Formula	Space group	Case	Functional	Remark	Result
amorphous Ti34La33Al33 oxide	-	-	ML-r2SCAN+rVV10	a learned potential made the glass	formation energy per atom (E_form) -3.48 eV atom⁻¹
CZTSe	No. 82	Rh at the Sn position (RhSn), defect formation energy minimized over growth conditions	ML-r2SCAN with HSE06 band edges	further charges may be stable	defect formation energy at mid-gap 1.63 eV
intermetallic YSc2	No. 191	-	ML-DFT-r2SCAN	-	average linear thermal expansivity at T = 300 K 10.0 10⁻⁶/K
a-SiO2/(In,V)O_x/a-HfO2 (In:V = 75:25 in the interlayer)	-	-	ML-DFT-r2SCAN	a learned potential made the glass; this method failed a lab check; the HfO2 is largely crystalline	threshold voltage shift -0.130 V
ordered Cd0.75Zn0.25O	No. 31	H interstitial (H_{i})	ML-DD-RSH-CAM	further charges may be stable	donor level (1+/0) above E_v 1.97 eV
orthorhombic PtSi(011)/cubic RuS2(100)	-	-	ML-r2SCAN+rVV10 with HSE06 band edges	this method failed a lab check	E_c − E_F at the interface 0.20 eV
amorphous Te-Si-Sb (11 at.% Si and 7 at.% Sb, balance Te)	-	-	ML-r2SCAN+rVV10	a learned potential made the glass	volumetric mass density 5.34 g/cc
Ru(0001) deposited on TiO2-terminated BaTiO3(001)	-	-	ML-r2SCAN+rVV10	this method failed a lab check	work of separation 2.10 J m-2
Sr2Zr6Nb3Ge2Bi4	P4/mmm	-	ML-r2SCAN+rVV10	-	B_0 75 GPa
cesium cadmium hydride Cs2CdH4	No. 62	-	ML-DFT-r2SCAN	-	m_h 2.23 mₑ
Hf3GeO8	No. 71	300 K	ML-DFT-r2SCAN	-	k_L (no isotope scattering) 9.3 W m-1 K-1
strontium protactinium fluoride SrPaF7	No. 11	one protactinium and one strontium atom with their lattice sites swapped, charge: 0	ML-DFT-r2SCAN	-	total energy change on exchanging the positions of two nearby atoms 2.72 eV
Sb2Ni3Si	No. 166	-	ML-DFT-r2SCAN	-	resistivity ρ at 300 K 15.6 uOhm cm
gold	-	single ruthenium impurity atom	ML-DFT-r2SCAN	-	enthalpy of solution from the pure element 1.41 eV
largely disordered TaIr on amorphous Al2O3	-	-	ML-DFT-r2SCAN	a learned potential made the glass	unrelaxed interfacial separation energy per unit area 3.51 J m-2
HfBCoPt	F-43m	-	ML-DFT-r2SCAN	-	ΔE_f -0.54 eV atom⁻¹